Approximate values from a learned model for materials that may not exist (not simulated directly):

With ML-r²SCAN+rVV10, we obtain for non-crystalline 47.9SiO2-19.8B2O3-32.3ZrO2 (mol%) (remark: a learned potential made the glass) a ΔEf of -3.0 eV per atom.
Calculations on non-crystalline 80ZrO2-11BaO-9TiO2 (mol%) with ML-r²SCAN+rVV10 (remark: a learned potential made the glass) yield a ΔEf of -3.6 eV per atom.
With ML-r²SCAN+rVV10, we obtain for non-crystalline 48SnO2-35.1MgO-12.3In2O3-4.7Ga2O3 (mol%) (remark: a learned potential made the glass) a ΔEf of -2.1 eV per atom.
With ML-r²SCAN+rVV10, we obtain for non-crystalline Ge4S59Te34Se3 (remark: a learned potential made the glass) a ΔEf of 0.1 eV per atom.
With ML-r²SCAN+rVV10, we obtain for non-crystalline Ta14Te44S42 (remark: a learned potential made the glass) a ΔEf of -0.3 eV per atom.
Calculations on non-crystalline Ge36Au11Te53 with ML-r²SCAN+rVV10 (remark: a learned potential made the glass) yield a ΔEf of 0.0 eV per atom.
Calculations on amorphous Si66Al22Hf12 oxide with ML-r²SCAN+rVV10 (remark: a learned potential made the glass) yield a ΔEf of -3.1 eV per atom.
With ML-r2SCAN, we obtain for a-Fe47Cr29B15Si9 (remark: a learned potential made the glass) a ΔEf of 0.1 eV per atom.
With ML-r²SCAN+rVV10, we obtain for amorphous Bi36Al34Sr30 oxide (remark: a learned potential made the glass) a ΔEf of -2.5 eV per atom.
Calculations on non-crystalline 65.8ZnO-16.8Nb2O5-17.4Al2O3 (mol%) with ML-r²SCAN+rVV10 (remark: a learned potential made the glass) yield a ΔEf of -2.4 eV per atom.
With ML-r²SCAN+rVV10, we obtain for amorphous P56Si44 oxide (remark: a learned potential made the glass) a ΔEf of -2.5 eV per atom.
With ML-r²SCAN+rVV10, we obtain for non-crystalline 22.9In2O3-40.8GeO2-31.8PbO-4.5Nb2O5 (mol%) (remark: a learned potential made the glass) a ΔEf of -1.8 eV per atom.
With ML-r2SCAN, we obtain for a-Co70B18Nb12 (remark: a learned potential made the glass) a ΔEf of 0.0 eV per atom.
Calculations on non-crystalline Si0.62Ti0.27Al0.11O0.778N0.778 with ML-r²SCAN+rVV10 (remark: a learned potential made the glass) yield a ΔEf of -2.1 eV per atom.
Calculations on non-crystalline 53.3SnO2-38WO3-8.7Ta2O5 (mol%) with ML-r²SCAN+rVV10 (remark: a learned potential made the glass) yield a ΔEf of -2.1 eV per atom.
Calculations on non-crystalline Hf46Ga27Te27 with ML-r²SCAN+rVV10 (remark: a learned potential made the glass) yield a ΔEf of -0.4 eV per atom.